A fitted model's guesses for possibly hypothetical materials.

We ran ML-r2SCAN on Ir<sub>4</sub>Mg<sub>2</sub>MnV<sub>2</sub> (space group P4/mmm) and found that its absorption of a small sphere in water (400 to 700 nm) is 9.1 μm²/μm³.
When As<sub>5</sub>Ca<sub>5</sub>P (space group P-6m2) is calculated with ML-r2SCAN, the absorption of a small sphere in water (400 to 700 nm) is 11.3 μm²/μm³.
We ran ML-r2SCAN on CoNiBe2 (space group Fm-3m) and found that its absorption of a small sphere in water (400 to 700 nm) is 19.9 μm²/μm³.
We ran ML-r2SCAN on AlCaGeSn (space group Cmc2<sub>1</sub>) and found that its absorption of a small sphere in water (400 to 700 nm) is 10.9 μm²/μm³.
We ran ML-r2SCAN on N<sub>2</sub>PrTi (space group R-3m) and found that its absorption of a small sphere in water (400 to 700 nm) is 14.8 μm²/μm³.
We ran ML-r²SCAN+rVV10 on InZrTe3 (space group C2/m) and found that its absorption of a small sphere in water (400 to 700 nm) is 12.4 μm²/μm³.
We ran ML-r2SCAN on Pd<sub>4</sub>Sn<sub>3</sub>Y<sub>2</sub>Zn (space group P-4m2) and found that its absorption of a small sphere in water (400 to 700 nm) is 26.5 μm²/μm³.
When CuHgKPaS<sub>5</sub> (space group R-3m) is calculated with ML-r2SCAN, the absorption of a small sphere in water (400 to 700 nm) is 8.09 μm²/μm³.